Compound; Space group; Functional; Remark; Result
Sr0.5Ca0.5Zr0.75Ti0.25O3/La0.5Bi0.5Ga0.25Sc0.75O3 on KNbO3(001); -; an ML model of a dielectric-dependent hybrid + spin-orbit coupling; this method failed a lab check; conduction-band offset (La₀.₅Bi₀.₅Ga₀.₂₅Sc₀.₇₅O₃ minus Sr₀.₅Ca₀.₅Zr₀.₇₅Ti₀.₂₅O₃) 0.1 eV
silver orthophosphate; No. 215; ML-HSEsol; -; predicted band gap 1.6 eV
PdCu3 on O-terminated diamond(111); -; ML-r2SCAN with HSE06 band edges; this method failed a lab check; n-type SBH 4.0 eV
Mg₂Co₃Cu; No. 166; ML-r²SCAN; -; ΔH_f 0.0 eV per atom